# ML estimates (not first-principles results)

formula; space group; theory; remark; result
Ti₂GaN(0001) [P6₃/mmc]/SiO₂(100) [I4̄2d] junction; -; ML-r2SCAN+rVV10; this method failed a lab check; work of separation 3.4 J/m²
MgHf₂N₃; C2/m, No. 12; ML-r2SCAN meta-GGA; -; predicted band gap 0.0 eV